Machine-learning estimates, not calculations

[ML-HSE06] zinc-blende GaP [F-43m], single Li interstitial and the O_P substitutional defect on neighbouring sites: binding energy of the pair in charge state 0 = 1.03 eV
[ML-estimated HSE06] polar orthorhombic HfO2, B on Hf's site next to interstitial Mn: binding energy (positive if they attract) (between neutral defects) = 4.46 eV
[ML-estimated HSE06] wurtzite AlN [P63mc], manganese on the aluminum site paired with yttrium on the aluminum site: binding energy with the Fermi level at the valence band's top = 0.05 eV
[ML-predicted HSE06] β-Si3N4 [P63/m], nearest-neighbor pair of a Fe_i interstitial and an oxygen atom occupying a nitrogen site: binding energy (positive if they attract) (O_N(+1) + Fe_i(+1) → O_N–Fe_i(+2)) = -0.78 eV
[ML-HSE06] zinc-blende CdTe, complex of substitutional Zn on the Cd sublattice and a Cu atom at an interstitial site: binding energy (positive if they attract) (between neutral defects) = 0.12 eV
[ML-HSE06] orthorhombic Si2N2O, Sr on the Si sublattice directly beside the N monovacancy: complex binding energy for total charge -3 = 0.21 eV
[ML-estimated HSE06] β-Ga2O3, interstitial Cu next to interstitial Na: binding energy (attraction positive) for Cu_i(-1) + Na_i(+1) → Cu_i–Na_i(0) = 0.82 eV
[ML-estimated HSE06] θ-Al2O3, Nb at a site normally held by Al and substitutional Al on the O site side by side: association energy for Al_O(0) + Nb_Al(+1) → Al_O–Nb_Al(+1) = 2.18 eV
[ML-predicted HSE06] wurtzite ZnO, nearest-neighbor pair of interstitial Cu and a V_O vacancy: Fermi-level-dependent binding energy at the valence band's top = -1.53 eV
[estimated HSE06] α-quartz SiO2, nearest-neighbour configuration of As occupying one O site and F on the O sublattice: binding energy of the neutral pair = 4.18 eV
[ML-estimated HSE06] zinc-blende InP [F-43m], Cl occupying one P site immediately neighbouring an interstitial Mn atom: pair binding energy (Cl_P(0) + Mn_i(0) → Cl_P–Mn_i(0)) = 0.58 eV
[surrogate HSE06] m-ZrO2, P-on-Zr substitution and an interstitial F atom on neighbouring sites: neutral binding energy = 3.9 eV
[estimated HSE06] zinc-blende AlAs, vanadium at an interstitial site complexed with a Mn-for-Al substitution: binding energy E_b for E_F at the VBM (energy cost of separating the pair) = 0.23 eV
[ML-predicted HSE06] 4H-SiC, single Mn interstitial and a single Mo atom replacing Si side by side: binding energy of the neutral pair = 1.24 eV
[surrogate hybrid DFT (HSE06)] diamond cubic Si, substitutional Ga neighboring interstitial vanadium: association energy for E_F at the CBM (isolated defects minus complex) = 0.5 eV
[surrogate HSE06] zinc-blende ZnSe [F-43m], nearest-neighbour pair of one Na atom in an interstitial position and a single Re atom replacing Zn: binding energy with pair and constituents neutral = 0.73 eV